Task: estimate the ML-r2SCAN+rVV10 result for a-Si₀.₄₈Y₀.₃₁Al₀.₂₁O₁.₇₄ (remark: a learned potential made the glass).
Answer: density 3.45 g/cm³

Task: estimate the ML-r2SCAN+rVV10 result for amorphous Si87Y13 oxynitride with 63% N (remark: a learned potential made the glass).
Answer: density 3.22 g/cm³

Q: What does ML-r2SCAN meta-GGA give for amorphous Ba66Si34 (remark: a learned potential made the glass)?
A: The density is 4.33 g/cm³.

Q: What does ML-r2SCAN+rVV10 give for amorphous Ag38Hf37Al25 oxynitride with 50% N (remark: a learned potential made the glass)?
A: The density is 7.90 g/cm³.

Task: estimate the ML-r2SCAN meta-GGA result for Ni₀.₆₃B₀.₁₄P₀.₁₄Si₀.₀₉ metallic glass (remark: a learned potential made the glass).
Answer: density 7.23 g/cm³

Task: estimate the ML-r2SCAN+rVV10 result for amorphous silicon zirconium oxynitride (Si₀.₉₄Zr₀.₀₆O₁.₄₅₅N₀.₃₆₄) (remark: a learned potential made the glass).
Answer: density 2.58 g/cm³

Q: What does ML-r2SCAN meta-GGA give for Mo₀.₇₉Ni₀.₁₁Cu₀.₀₅Fe₀.₀₅ metallic glass (remark: a learned potential made the glass)?
A: The density is 9.79 g/cm³.

Q: What does ML-r2SCAN+rVV10 give for a-Te₀.₅₇As₀.₄₃ (remark: a learned potential made the glass)?
A: The density is 5.39 g/cm³.

Q: What does ML-r2SCAN+rVV10 give for amorphous hafnium phosphorus oxynitride (Hf₀.₈₅P₀.₁₅O₀.₇₉N₀.₈₅₆) (remark: a learned potential made the glass)?
A: The density is 9.08 g/cm³.

Q: What does ML-r2SCAN+rVV10 give for a-Ta₀.₉₂Al₀.₀₈Ox (remark: a learned potential made the glass)?
A: The density is 7.22 g/cm³.

Q: What does ML-r2SCAN+rVV10 give for amorphous silicon yttrium aluminum boron oxynitride (Si₀.₄₃Y₀.₂₆Al₀.₂₄B₀.₀₇O₀.₈₉₄N₀.₅₄₈) (remark: a learned potential made the glass)?
A: The density is 3.55 g/cm³.

Q: What does ML-r2SCAN meta-GGA give for amorphous Fe82P12Co6 (remark: a learned potential made the glass)?
A: The density is 7.39 g/cm³.